Estimates for ideal, clean interfaces

* Fm-3m Al(100) on P63/mmc TiSe(10-10): estimated r2SCAN+rVV10 work of separation (WoS) 0.93 J/m2
* P6₃/mcm Sc₅Ge₃(101̄0) on a Pnma Pt₃Ge₂(001) substrate: estimated r2SCAN+rVV10 work of separation (WoS) 3.41 J/m2
* P6₃/mmc Be(0001) on an I4₁/amd Sn(100) substrate: estimated r2SCAN+rVV10 work of separation (WoS) 1.34 J/m2
* Fm3̄m Al(111) on a F4̄3m CuI(111)A substrate: estimated r2SCAN+rVV10 (remark: this method failed a lab check: work of separation) work of separation (WoS) 0.81 J/m2
* P4/mmm Ba₂Nb₅O₉(001) on a P4/mmm MnPd(101) substrate: estimated r2SCAN+rVV10 work of separation (WoS) 1.6 J/m2
* Pm3̄n Mo₃Si(110) on a Fm3̄m KI(110) substrate: estimated r2SCAN+rVV10 (remark: this method failed a lab check: work of separation) work of separation (WoS) 0.95 J/m2
* Be(0001) on top of ilmenite-type ZnTiO₃(0001): estimated r2SCAN+rVV10 (remark: this method failed a lab check: a work of adhesion's change between two substrates) interfacial cleavage energy 1.06 J/m2
* Pm3̄m LaPd₃(110) on a P3m1 CuScS₂(112̄0) substrate: estimated r2SCAN+rVV10 (remark: this method failed a lab check: work of separation) work of separation (WoS) 1.81 J/m2
* R32 Ni₃Se₂(101̄1) on a Fddd SrN₆(001) substrate: estimated r2SCAN+rVV10 (remark: this method failed a lab check: work of separation) work of separation (WoS) 0.49 J/m2
* P4/mmm TaRu(110) on an I4₁/amd Mo₂N(001) substrate: estimated r2SCAN+rVV10 work of separation (WoS) 4.52 J/m2
* Fd3̄m LaPt₂(111) on a Fm3̄m Co₂MnSi(211) substrate: estimated r2SCAN+rVV10 work of separation (WoS) 3.05 J/m2
* Pm3̄m YbHg(110) on a P6/mmm LaGa₂(101̄2) substrate: estimated r2SCAN+rVV10 work of separation (WoS) 1.86 J/m2
* Ni(001) on top of rhombohedral oxyfluoride-type YOF(0001): estimated r2SCAN+rVV10 (remark: this method failed a lab check: a work of adhesion's change between two substrates) interfacial cleavage energy 0.67 J/m2
* I4/mmm Gd₂BiO₂(103) on a R3̄m RbTmS₂(101̄4) substrate: estimated r2SCAN+rVV10 (remark: this method failed a lab check: work of separation) work of separation (WoS) 1.2 J/m2
* P6/mmm LaZn₅(101̄0) on a P6₃/mmc Tc(101̄1) substrate: estimated r2SCAN+rVV10 work of separation (WoS) 3.56 J/m2
* P6/mmm NbAu2(10-10) on P63/mmc Hf(0001): estimated r2SCAN+rVV10 work of separation (WoS) 4.99 J/m2
* Fm-3m Ag(111) on Pmmn Ag3Sn(100): estimated r2SCAN+rVV10 work of separation (WoS) 2.13 J/m2
* Fm-3m Pt(100) on P21/c MoO2(010): estimated r2SCAN+rVV10 work of separation (WoS) 1.87 J/m2
* F4̄3m ZnSe(100) on a R3̄m NaInSe₂(101̄4) substrate: estimated r2SCAN+rVV10 work of separation (WoS) 0.64 J/m2
* Fd3̄m MgAl₂O₄(110) on a Fm3̄m SnTe(110) substrate: estimated r2SCAN+rVV10 work of separation (WoS) 0.56 J/m2
* Pm3̄m MgPd(100) on a Pmn2₁ Cu₂MgSiS₄(010) substrate: estimated r2SCAN+rVV10 (remark: this method failed a lab check: work of separation) work of separation (WoS) 1.21 J/m2
* Fm-3m Ni(100) on R-3m CaCN2(01-12): estimated r2SCAN+rVV10 (remark: this method failed a lab check: work of separation) work of separation (WoS) 0.99 J/m2
* Fm3̄m Yb(111) on an Im3̄m K(111) substrate: estimated r2SCAN+rVV10 work of separation (WoS) 0.58 J/m2
* P2/c YTaO₄(001) on a F4̄3m CuCl(100) substrate: estimated r2SCAN+rVV10 work of separation (WoS) 0.86 J/m2